# Estimates from a network trained on simulations for possibly hypothetical materials (not simulated directly)

Within ML-r2SCAN+rVV10 with HSE06 band edges, Fd-3m ZrMo2(111) on I4mm BaSrTi2O6(100) [perovskite (110)] (remark: this method failed a lab check) is found to have a Schottky barrier to the conduction band of 0.10 eV.
amorphous Te67W19Ti14 oxide was studied in ML-r2SCAN (remark: a learned potential made the glass), where its low-frequency dielectric constant equals 24.0.
Within ML-r2SCAN, Zr3Ni2MoAl3 (P-62m) is found to have a G-modulus of 60 GPa.
Within ML-r2SCAN+rVV10, Cu2GeSe3(010) covered by NiSi(111) (remark: this method failed a lab check) is found to have a work of separation (WoS) of 1.77 J/m2.
Li2BC5 (Pbcn) was studied in ML-r2SCAN, where its predicted band-gap energy equals 0.00 eV.
Within ML-r2SCAN, Au2 Rh3 Zr1 (P-3m1, no. 164) is found to have a G-modulus of 63 GPa.
an a-LuO1.29P0.14/GaN gate stack was studied in ML-r2SCAN with hybrid band edges (remark: a learned potential made the glass; this method failed a lab check), where its conduction-edge offset (barrier for electrons) equals 1.35 eV.
O24 Sc1 Y15 (C2, no. 5) was studied in ML-r2SCAN, where its static dielectric constant κ equals 13.0.
Se3 V2 (P-1, no. 2) was studied in ML-HSE06, where its predicted band-gap energy equals 0.75 eV.
the Sc(0001)/fluorite-structured PbF2(111) interface was studied in ML-r2SCAN+rVV10 (remark: this method failed a lab check), where its interfacial cleavage energy equals 2.97 J/m2.
Zr5TaC6 (C2/m) was studied in ML-r2SCAN+rVV10, where its unscreened plasma frequency equals 4.61 eV.
a (111)-oriented Cs3 F40 K1 Y12 surface (Fm-3m, no. 225) (from the bulk band edges) was studied in ML-HSE06, where its valence band maximum below the vacuum level equals 9.65 eV.